Machine-learning estimates, not calculations

ML-r²SCAN+rVV10 run on cubic InP(110) on top of hexagonal CuI(11-20) finished: work of separation W_sep = 0.41 J/m^2
ML-r²SCAN+rVV10 run on Y(0001) in contact with β-gallia-structured Ga2O3(100) (remark: this method failed a lab check: a work of adhesion's change between two substrates) finished: work of separation W_sep = 2.12 J/m^2
ML-r²SCAN+rVV10 run on La(111) on NiSi(111) (MnP structure) (remark: this method has passed no lab check, and failed one on pairs that react) finished: work of separation W_sep = 3.02 J/m^2
ML-r²SCAN+rVV10 run on cubic Fe(100) on top of tetragonal CoSn2(110) finished: work of separation W_sep = 2.61 J/m^2
ML-r²SCAN+rVV10 run on Cmcm ZrSi(010) on Pnma SrNbO3(101) finished: work of separation W_sep = 1.7 J/m^2
ML-r²SCAN+rVV10 run on cubic LuMg(100) on top of trigonal GeO2(01-11) (remark: this method failed a lab check: work of separation) finished: work of separation W_sep = 4.1 J/m^2
ML-r²SCAN+rVV10 run on Cmce Ga(111) on P63/mmc Ti2InN(0001) finished: work of separation W_sep = 3.79 J/m^2
ML-r²SCAN+rVV10 run on Im-3m W(110) on P63/mmc Lu(10-10) finished: work of separation W_sep = 3.91 J/m^2
ML-r²SCAN+rVV10 run on monoclinic TaAs2(10-1) on top of cubic AgI(110) (remark: this method failed a lab check: work of separation) finished: work of separation W_sep = 0.42 J/m^2
ML-r²SCAN+rVV10 run on Fd-3m YRh2(100) on Cmcm YSi(001) finished: work of separation W_sep = 2.96 J/m^2
ML-r²SCAN+rVV10 run on orthorhombic W2C(101) on top of cubic V3Sb(111) finished: work of separation W_sep = 5.36 J/m^2
ML-r²SCAN+rVV10 run on cubic VN(100) on top of cubic V(111) finished: work of separation W_sep = 3.89 J/m^2
ML-r²SCAN+rVV10 run on monoclinic MgWO4(010) on top of orthorhombic AgCd2GaS4(100) finished: work of separation W_sep = 0.56 J/m^2
ML-r²SCAN+rVV10 run on cubic Rh(111) on top of SiO2(100) (I-42d) (remark: this method failed a lab check: work of separation) finished: work of separation W_sep = 2.04 J/m^2
ML-r²SCAN+rVV10 run on orthorhombic Cu3Sn(021) on top of cubic SrF2(111) (remark: this method failed a lab check: work of separation) finished: work of separation W_sep = 0.38 J/m^2
ML-r²SCAN+rVV10 run on hexagonal Re(0001) on top of cubic Al(100) finished: work of separation W_sep = 4.29 J/m^2